Estimated by a model fitted to DFT

crystal	theory	remark	work of separation [J/m²]
Sm (0001) [P63/mmc]/CuInO2 (01-12) [R-3m]	ML-r2SCAN+rVV10	this method failed a lab check: work of separation	3
Mo3Te4 (10-11) [R-3]/Ba2ZnBi2 (010) [Ibam]	ML-r2SCAN+rVV10	this method failed a lab check: work of separation	0.9